Ce$_3$Co$_4$Fe$_9$Rh$_2$ in Pmn2$_1$, No. 31
functional: ML-DFT-r2SCAN
ε$_2$ at 1.25 eV excluding the intraband (Drude) term: 37.7

CaCu$_3$Si$_2$ in C2/m, No. 12
functional: ML-DFT-r2SCAN
ε$_2$ at 1.25 eV excluding the intraband (Drude) term: 21.8

GeLa$_4$S$_2$Zn in P2/m, No. 10
functional: ML-r²SCAN+rVV10
ε$_2$ at 1.25 eV excluding the intraband (Drude) term: 17.3

Cu$_{15}$La$_2$Sn$_7$Sr in C2/m, No. 12
functional: ML-DFT-r2SCAN
ε$_2$ at 1.25 eV excluding the intraband (Drude) term: 34.7

Ag$_5$CaRh$_4$ in P4/mmm, No. 123
functional: ML-DFT-r2SCAN
ε$_2$ at 1.25 eV excluding the intraband (Drude) term: 30.9

Co2Ni7 in P-62m
functional: ML-DFT-r2SCAN
ε$_2$ at 1.25 eV excluding the intraband (Drude) term: 34.7

Au$_3$Pd in P4/mmm, No. 123
functional: ML-DFT-r2SCAN
ε$_2$ at 1.25 eV excluding the intraband (Drude) term: 18.6

IrRh$_2$Y$_3$Zn$_3$ in P$\bar{6}$2m, No. 189
functional: ML-DFT-r2SCAN
ε$_2$ at 1.25 eV excluding the intraband (Drude) term: 33.6

Zr3Ni6Ge2 in Im-3m
functional: ML-DFT-r2SCAN
ε$_2$ at 1.25 eV excluding the intraband (Drude) term: 40.9

Ta8Ga8NiRh7 in P6/mmm
functional: ML-DFT-r2SCAN
ε$_2$ at 1.25 eV excluding the intraband (Drude) term: 32.7

CaPt$_9$Y$_2$ in R$\bar{3}$m, No. 166
functional: ML-DFT-r2SCAN
ε$_2$ at 1.25 eV excluding the intraband (Drude) term: 37.6

Fe$_2$O$_7$Rh$_2$ in Fd$\bar{3}$m, No. 227
functional: ML-DFT-r2SCAN
ε$_2$ at 1.25 eV excluding the intraband (Drude) term: 6.0

Ca2Sc2Bi2N in I4/mmm
functional: ML-r²SCAN+rVV10
ε$_2$ at 1.25 eV excluding the intraband (Drude) term: 5.91

AuCu$_8$Ni$_2$ in C2/m, No. 12
functional: ML-DFT-r2SCAN
ε$_2$ at 1.25 eV excluding the intraband (Drude) term: 23.3

YZn$_3$ in Pm$\bar{3}$m, No. 221
functional: ML-DFT-r2SCAN
ε$_2$ at 1.25 eV excluding the intraband (Drude) term: 27.4

Ba$_{10}$Bi$_4$O$_5$Ta in P2, No. 3
functional: ML-r²SCAN+rVV10
ε$_2$ at 1.25 eV excluding the intraband (Drude) term: 2.15

Al$_2$Cu$_2$Pt$_2$TaY in P$\bar{4}$m2, No. 115
functional: ML-DFT-r2SCAN
ε$_2$ at 1.25 eV excluding the intraband (Drude) term: 33.5

InPd$_2$Sc$_2$ in P4/mbm, No. 127
functional: ML-DFT-r2SCAN
ε$_2$ at 1.25 eV excluding the intraband (Drude) term: 26.8

Ca$_4$In$_2$MgSi in R$\bar{3}$m, No. 166
functional: ML-DFT-r2SCAN
ε$_2$ at 1.25 eV excluding the intraband (Drude) term: 20.3

Sr2Ni3Ga4Ge in P-4m2
functional: ML-DFT-r2SCAN
ε$_2$ at 1.25 eV excluding the intraband (Drude) term: 26.4

Mg2Au4Ga3Bi in P-4m2
functional: ML-DFT-r2SCAN
ε$_2$ at 1.25 eV excluding the intraband (Drude) term: 36.5

AuCa$_4$Cu$_3$ in Pmm2, No. 25
functional: ML-DFT-r2SCAN
ε$_2$ at 1.25 eV excluding the intraband (Drude) term: 17.2

Fe$_4$IrY in Cmc2$_1$, No. 36
functional: ML-DFT-r2SCAN
ε$_2$ at 1.25 eV excluding the intraband (Drude) term: 33.6

Sr2KBiAs in P21/m
functional: ML-r²SCAN+rVV10
ε$_2$ at 1.25 eV excluding the intraband (Drude) term: 2.11